These calculated values have been blurred a little, so none is exact.

We report the approximate r²SCAN migration barrier (along [0 1 0]) for Ru hopping between interstitial positions in orthorhombic YF<sub>3</sub> (1+ charge state, unpaired electrons: 1) as about 2.14 eV.
Using approximate r²SCAN, we find that the migration barrier (in all three dimensions) for Al hopping between interstitial positions in diamond-cubic C (1+ charge state) is about 0.11 eV.
The approximate r²SCAN functional places the migration barrier (in all three dimensions) for V<sub>B</sub>-mediated Ti<sub>B</sub> diffusion in zinc blende BN (2- charge state) at about 4.78 eV.
In approximate HSE06, the migration barrier (in all three dimensions) associated with V<sub>In</sub>-mediated Ga<sub>In</sub> diffusion in InP (3- charge state) is 2.43 eV.
Density functional theory with approximate r²SCAN puts the migration barrier (along [0 0 1]) for Hf migration by the interstitial mechanism in SnO2 (P42/mnm, rutile, charge +4) at about 1.55 eV.
The approximate r²SCAN value of the migration barrier (in all three dimensions) for F hopping between interstitial positions in bixbyite Sc<sub>2</sub>O<sub>3</sub> (1- charge state) is 1.7 eV.
With approximate r²SCAN, the migration barrier (in all three dimensions) for V<sub>Au</sub>-mediated Zn<sub>Au</sub> diffusion in Au is about 0.14 eV.
